Properties predicted by machine learning for real and hypothetical materials:

[ML-r2SCAN] F1 Lu1 O3 Zr1 (R-3m): maximum phonon wavenumber = 742 cm⁻¹
[ML-r2SCAN] Cu5 In2 Sc1 (P4/mmm): maximum Drude plasma frequency = 5.4 eV
[ML-r²SCAN + SOC] Bi1 Ga2 Se4 (I4/m): spin-splitting energy ΔE (VB) = 0.0 meV
[ML-HSE06+D3] As4 O7 Se1 (P2_1/c): volume = 16 Å^3/atom
[ML-r2SCAN] ordered Sr0.4Ca0.6Pt3W2 (P6/mmm): E_coh = 6.4 eV/atom
[ML-r2SCAN] Hf2W3IrPd4 (P-4m2): lowest plasmon frequency = 13 eV
[ML-r2SCAN] Hf3 N2 Sc1 (P-3m1): wavelength of the dip in reflectivity = 534 nm
[ML-r²SCAN+rVV10] C28H26N2Te2 (P-1): E(VB) − E(VB−1) = 0.15 eV
[ML-r2SCAN] F10 Mg2 Sr3 (P-6m2): density-of-states mass of conduction electrons = 0.5 mₑ
[ML-r2SCAN] O2 Rb1 Tl1 (Fdd2): vibrational contribution to the free energy at 298 K = -18 meV/atom
[ML-r2SCAN] Rh1 Si1 Y1 (P4/nmm): dielectric loss factor ε″ at 633 nm wavelength = 16
[ML-r²SCAN with HSE06's shift] amorphous Hf54Si25Zr14Al7 oxide (remark: a learned potential made the glass; this method failed a lab check): real part of the refractive index at 633 nm = 1.93
[ML-r²SCAN+rVV10] Au1 In1 Y1 Zn1 (F-43m): dielectric loss factor ε″ at 633 nm wavelength = 25
[ML-r2SCAN] Sc4AsPS2 (P2/m): 33 component of the elastic stiffness tensor in Voigt notation = 172 GPa
[ML-r2SCAN] Ni4 S4 Ti1 (I-42m): smallest intraband plasma frequency = 1.7 eV
[ML-r2SCAN] Al1 Co1 Ir1 Zr1 (F-43m): reflectance at 633 nm = 41 %